Surrogate-model predictions

MnIr(110) on top of RuO2(100)
functional: ML-estimated r2SCAN+rVV10
work of separation: 3.35 J/m²

P63/mmc CuAlO2(11-20) on Pmc21 AlGaN2(100) [wurtzite (11-20)]
functional: ML-estimated r2SCAN+rVV10
work of separation: 2.05 J/m²

Pm-3m YZn(111) on I-42d SiO2(101)
functional: ML-estimated r2SCAN+rVV10
remark: this method failed a lab check: work of separation
work of separation: 2.88 J/m²

Os(10-10) on top of XeF3(11-1)
functional: ML-estimated r2SCAN+rVV10
remark: this method failed a lab check: work of separation
work of separation: 3.8 J/m²

IrO2(101) on top of TaB2(0001)
functional: ML-estimated r2SCAN+rVV10
work of separation: 5.62 J/m²

La2TiO5(001) on top of LiZnP(110)
functional: ML-estimated r2SCAN+rVV10
work of separation: 1.4 J/m²

Li(110) bonded to MgB2(10−11) (aluminium diboride structure)
functional: ML-estimated r2SCAN+rVV10
remark: this method has passed no lab check, and failed one on pairs that react
work of separation: 1.83 J/m²

Ir(111) on top of NbC(100)
functional: ML-estimated r2SCAN+rVV10
work of separation: 3.46 J/m²

Sr3SnO(110) on top of NaAlF4(010)
functional: ML-estimated r2SCAN+rVV10
remark: this method failed a lab check: work of separation
work of separation: 0.58 J/m²

ZrPtGe(001) on top of Ba2ZnN2(101)
functional: ML-estimated r2SCAN+rVV10
remark: this method failed a lab check: work of separation
work of separation: 2.05 J/m²

MgPd(100) on top of KHoS2(10-11)
functional: ML-estimated r2SCAN+rVV10
remark: this method failed a lab check: work of separation
work of separation: 0.95 J/m²

Y3Ge4(001) on top of SiO2(100) (P4_32_12)
functional: ML-estimated r2SCAN+rVV10
remark: this method failed a lab check: work of separation
work of separation: 2.71 J/m²

cubic TaN(100) on top of BaAg2(121)
functional: ML-estimated r2SCAN+rVV10
work of separation: 1.14 J/m²

Sr3SiO(100) on top of Cs2ZrCl6(110)
functional: ML-estimated r2SCAN+rVV10
work of separation: 0.43 J/m²

YPd3(100) on top of K3AuO(110)
functional: ML-estimated r2SCAN+rVV10
remark: this method failed a lab check: work of separation
work of separation: 0.94 J/m²

BiFeO3(11-20) on top of Sr2Nb2O7(010)
functional: ML-estimated r2SCAN+rVV10
work of separation: 1.1 J/m²